According to ML-r²SCAN+rVV10 with HSE06 band edges, Ca on Y's site in BaYCuSe3 [Cmcm] (in the growth that favours it most) (remark: further charges may be stable) has a formation energy with Fermi level in mid gap of -0.1 eV.
According to ML-r²SCAN with HSE06 band edges, a Mg_Ga center in Ga4GeO8 [C2/m, #12] (in the growth limit that most favours this defect) (remark: further charges may be stable) has a formation energy with Fermi level in mid gap of 1.0 eV.
At the ML-r²SCAN with HSE06 band edges level, a Ca_i center in Ba2CaO3 [P-3m1, #164] (in the growth limit that most favours this defect) (remark: further charges may be stable) shows a formation energy with Fermi level in mid gap of 0.1 eV.
At the ML model of the study of a defect (r²SCAN, against HSE06's band edges) level, interstitial H in AgCuBeSiTe4 [I-4] (remark: further charges may be stable) shows a defect's formation energy in mid-gap, under the growth that favours it of 1.5 eV.
According to an ML model of the study of a defect (r²SCAN+rVV10, against HSE06's band edges), interstitial Ag in Ba2Cu2S3 [C2/m] (remark: further charges may be stable) has a defect's formation energy in mid-gap, under the growth that favours it of 1.0 eV.
At the ML-r²SCAN with HSE06 band edges level, a N_Se center in LaSeF [P63/mmc, #194] (in the growth limit that most favours this defect) (remark: further charges may be stable) shows a formation energy with Fermi level in mid gap of 2.5 eV.
At the ML-r²SCAN with HSE06 band edges level, a Be_B center in BAs [F-43m, #216] (in the growth limit that most favours this defect) (remark: further charges may be stable) shows a formation energy with Fermi level in mid gap of 0.3 eV.
According to ML-r²SCAN with HSE06 band edges, a N_O center in LaNb7O12 [P21/c, #14] (in the growth limit that most favours this defect) (remark: further charges may be stable) has a formation energy with Fermi level in mid gap of 0.7 eV.
According to ML-r²SCAN+rVV10 with HSE06 band edges, a H_i center in ZrSnF6 [P2/c, #13] (in the growth limit that most favours this defect) (remark: further charges may be stable) has a formation energy with Fermi level in mid gap of 1.5 eV.
According to an ML model of the study of a defect (r²SCAN+rVV10, against HSE06's band edges, with one trapped carrier's self-interaction removed), a Ga_i center in As2O3 [P21, #4] (remark: further charges may be stable) has a defect's formation energy in mid-gap, under the growth that favours it of 3.6 eV.
At the ML-r²SCAN with HSE06 band edges level, an Os_O center in lithiowodginite (LiTa3O8) (in the growth limit that most favours this defect) (remark: further charges may be stable) shows a formation energy with Fermi level in mid gap of 1.8 eV.
According to ML-r²SCAN with HSE06 band edges, a v_Mn center in VMnSi4 [P6422, #181] (in the growth limit that most favours this defect) (remark: further charges may be stable) has a formation energy with Fermi level in mid gap of 1.6 eV.
According to ML-r²SCAN+rVV10 with HSE06 band edges, a N_O center in AgVO3·H2O [Pnma, #62] (in the growth limit that most favours this defect) (remark: further charges may be stable) has a formation energy with Fermi level in mid gap of 3.6 eV.
At the ML model of the study of a defect (r²SCAN, against HSE06's band edges) level, a P_i center in AgCuHgGeTe4 [I-4, #82] (remark: further charges may be stable) shows a defect's formation energy in mid-gap, under the growth that favours it of 2.0 eV.
At the ML-r²SCAN with HSE06 band edges level, a Zr_Y center in Y28In3BN32 [Cm, #8] (in the growth limit that most favours this defect) (remark: further charges may be stable) shows a formation energy with Fermi level in mid gap of -0.4 eV.
At the ML-r²SCAN with HSE06 band edges level, a Sb_O center in MgSn2O3 [Pnma, #62] (in the growth limit that most favours this defect) (remark: further charges may be stable) shows a formation energy with Fermi level in mid gap of 3.4 eV.
According to ML-r²SCAN with HSE06 band edges, a Li_i center in NbO2 [I41/a, #88] (in the growth limit that most favours this defect) (remark: further charges may be stable) has a formation energy with Fermi level in mid gap of 0.9 eV.
According to ML-r²SCAN with HSE06 band edges, Li on Ba's site in BaTiO3 [R3m] (in the growth that favours it most) (remark: further charges may be stable) has a formation energy with Fermi level in mid gap of 1.1 eV.
At the ML-r²SCAN with HSE06 band edges level, a N_O center in AlSnTaO6 [P21212, #18] (in the growth limit that most favours this defect) (remark: further charges may be stable) shows a formation energy with Fermi level in mid gap of 2.8 eV.
At the ML model of the study of a defect (r²SCAN, against HSE06's band edges) level, an In_Ge center in ZnAl2GeN4 [I-42m, #121] (remark: further charges may be stable) shows a defect's formation energy in mid-gap, under the growth that favours it of 2.4 eV.
At the ML-r²SCAN with HSE06 band edges level, a H_i center in ordered LiTa0.25Nb0.75O3 [R3, #146] (in the growth limit that most favours this defect) (remark: further charges may be stable) shows a formation energy with Fermi level in mid gap of -0.1 eV.
According to ML-r²SCAN with HSE06 band edges, Ag on Cd's site in Ag2CdGeS4 [Pmn21] (in the growth that favours it most) (remark: further charges may be stable) has a formation energy with Fermi level in mid gap of 0.1 eV.
According to ML-r²SCAN with HSE06 band edges, a Sn_Bi center in Ca2BiVO6 [Cmc21, #36] (in the growth limit that most favours this defect) (remark: further charges may be stable) has a formation energy with Fermi level in mid gap of 1.3 eV.
At the ML-r²SCAN with HSE06 band edges level, a Br_S center in Co2Ge3S3 [R-3, #148] (in the growth limit that most favours this defect) (remark: further charges may be stable) shows a formation energy with Fermi level in mid gap of 1.8 eV.
At the ML model of the study of a defect (r²SCAN, against HSE06's band edges) level, a P_S center in Na2Ca2US6 [C2/m, #12] (remark: further charges may be stable) shows a defect's formation energy in mid-gap, under the growth that favours it of 2.4 eV.
According to ML-r²SCAN with HSE06 band edges, an Er_Sc center in Ba2Sc2(Y2O5)(YO3)2 [C2/c, #15] (in the growth limit that most favours this defect) (remark: further charges may be stable) has a formation energy with Fermi level in mid gap of 0.1 eV.
At the ML-r²SCAN with HSE06 band edges level, interstitial Mg in MgS [F-43m] (in the growth that favours it most) (remark: further charges may be stable) shows a formation energy with Fermi level in mid gap of 0.3 eV.
According to an ML model of the study of a defect (r²SCAN, against HSE06's band edges), a Co_i center in BiTaO4 [Pnna, #52] (remark: further charges may be stable) has a defect's formation energy in mid-gap, under the growth that favours it of 0.4 eV.
At the ML-r²SCAN+rVV10 with HSE06 band edges level, a N_Se center in ScInSe2 [R3m, #160] (in the growth limit that most favours this defect) (remark: further charges may be stable) shows a formation energy with Fermi level in mid gap of 0.8 eV.
According to ML-r²SCAN with HSE06 band edges, an O_N center in ordered Na0.5Li0.5N [Pnma, #62] (in the growth limit that most favours this defect) (remark: further charges may be stable) has a formation energy with Fermi level in mid gap of 1.7 eV.
At the ML-r²SCAN+rVV10 with HSE06 band edges level, a Ba_Te center in Al2Te5 [C2/m, #12] (in the growth limit that most favours this defect) (remark: further charges may be stable) shows a formation energy with Fermi level in mid gap of 2.1 eV.
According to ML-r²SCAN with HSE06 band edges, a F_O center in Hf3GeO8 [P-43m, #215] (in the growth limit that most favours this defect) (remark: further charges may be stable) has a formation energy with Fermi level in mid gap of 0.3 eV.